Please note that all values here are machine-learned estimates of the indicated method's results, not actual calculations or measurements. Some random noise has been added.

Note that the ML-predicted HSE06 E$_{bind}$ (neutral pair from neutral constituents, energy released on pairing) for the (v$_\text{Si}$ + Ba$_\text{Ge}$) complex in zinc-blende SiGe (F-43m, ordered alloy phase) is about 2.84 eV.
Entry for interstitial Mn next to interstitial Ni in zinc-blende SiGe (F-43m, an ordered alloy): ML-predicted HSE06 binding energy of the complex (isolated defects minus complex) for neutral defects = about 0.9 eV.
If you need the neutral-interstitial binding energy for diamond-cubic germanium containing the niobium interstitial attached to a monovacancy with four Be substituted in its first shell, ML-predicted HSE06 gives about 2.43 eV.
ML-predicted HSE06 pair binding energy for neutral pair from neutral constituents (energy cost of separating the pair) for Ta at an interstitial site adjacent to a Cr substitutional on Ge in zinc-blende SiGe (F-43m, no. 216, alloy with ordered site occupancy): about 2.7 eV.
With exchange and correlation described by ML-predicted HSE06, the E$_{bind}$ (neutral defects, positive if bound) for the N$_{\mathrm{Si}}$-Hf$_{\mathrm{i}}$ complex in diamond cubic Si (Fd$\bar{3}$m) is 2.61 eV.
The incremental binding energy (separate cluster and interstitial minus the combined complex, all neutral) that ML-predicted HSE06 assigns to diamond-cubic Ge (Fd-3m) containing the Cr_i defect attached to a vacancy with one B on neighbouring lattice sites is 4.2 eV.
Result for diamond cubic Si containing the titanium interstitial attached to a vacant site bordered by three Mg in substitutional positions (remark: all defects neutral), ML-predicted HSE06 level, stepwise interstitial binding energy: 2.1 eV.
Estimated binding energy (energy cost of separating the pair) for neutral pair from neutral constituents for O_i-Pd_i in α-Ge (ML-predicted HSE06): 0.68 eV.
Using ML-predicted HSE06, we find that the E_bind (neutral defects, > 0 is attractive) for a nearest-neighbor O_Si–Ti_i pair in silicon-I is about 2.5 eV.
We consider the V_{Ge}–Ni_{i} pair in diamond-cubic germanium (Fd-3m), for which the ML-predicted HSE06 binding energy (positive if they attract) (between neutral defects) is about 3.0 eV.
For reference, the ML-predicted HSE06 binding energy of the added interstitial for a complex of one vacancy and two In on adjoining lattice sites in diamond cubic silicon (Fd-3m) after capturing an interstitial copper atom (remark: all defects neutral) is 2.21 eV.
The ML-predicted HSE06 prediction for the binding energy of the complex (neutral pair from neutral constituents, positive if bound) of the Ag-Na pair (Ag_i–Na_i) in silicon-I is 1.09 eV.
For a system consisting of the complex formed when one ruthenium atom in an interstitial position joins the Sn4V complex in germanium (Ge) (remark: all defects neutral), the ML-predicted HSE06 interstitial trapping energy is 1.7 eV.
System: a defect pair of Pd at the Si position and Sr at the Si position in zinc blende SiGe (an ordered alloy); functional: ML-predicted HSE06; pair binding energy (neutral pair from neutral constituents, > 0 is attractive): 1.3 eV.
[ML-predicted HSE06] The total complex binding energy (summed formation energies of the neutral constituents minus that of the neutral cluster) for a vacancy decorated with three Sn and one C on adjacent substitutional sites in diamond-cubic Ge (Fd-3m) is about 1.6 eV.
Result for an interstitial carbon atom added to the Be2V cluster in diamond-cubic Ge (Fd-3m), ML-predicted HSE06 level, trapping energy (energy released when the neutral cluster binds one more neutral interstitial): 4.5 eV.
Next is the Zr_Si–Cu_Si complex in zinc-blende SiGe (chemically ordered alloy), where ML-predicted HSE06 puts the pairing energy (neutral defects, positive means attraction) at about 1.02 eV.
